# Surrogate-model predictions for possibly hypothetical materials

With ML-r2SCAN with HSE06 band edges, we obtain for As vacancy in Mg3BAs3 (space group R3m) (in the growth that favours it most) (remark: further charges may be stable) a defect formation energy E^f for a mid-gap Fermi level of 2.06 eV. Calculations on Cl on O's site in SbO(AsO4) (space group P212121) (in the growth that favours it most) with ML-r2SCAN with HSE06 band edges (remark: further charges may be stable) yield a defect formation energy E^f for a mid-gap Fermi level of 1.03 eV.